Estimates, from a fitted model

Table. ML-estimated Debye temperature [K].
FGa4 is 276
SiNi0.05Pd0.95 is 372
TiEr1.14Pd1.86B2 (P-62m, No. 189) is 346
Co7Mg4As6 is 350
Si4N is 580
Na2GeTe3 (C2/m, No. 12) is 149
TiMn is 434
V0.32Nb0.68 is 290
Ti2.03Mn0.97 is 428
CeCdNi2B2 is 369
Nb2P0.3As0.7C is 527
Au2SbSi2 is 215
GaFeMo is 415
KLiSb is 215
ZnBi2 is 142
ZrAs1.35Ge0.05Se0.5 is 348